Estimated by a model fitted to DFT

ML-estimated r2SCAN+rVV10 predicts that Ir(110) grown on Ba3V2O8(01-12) (remark: this method failed a lab check: work of separation) has an ideal work of separation (W_sep) of 1.11 J m⁻².